Surrogate-model predictions

When the TaB2(0001)/Li(100) interface is calculated with ML-estimated r2SCAN+rVV10, the work of separation is 3.43 J/m².

When the InGaAs2(112) [zincblende (110)]/Cu2O(110) interface is calculated with ML-estimated r2SCAN+rVV10, the work of separation is 1.31 J/m².

When the TiTe2(0001)/NbAs(103) interface is calculated with ML-estimated r2SCAN+rVV10, the work of separation is 0.55 J/m².

We ran ML-estimated r2SCAN+rVV10 on P63/mcm Zr5Si3(0001) on Fm-3m Mg2Sn(111) (remark: this method failed a lab check: work of separation) and found that its work of separation is 2.5 J/m².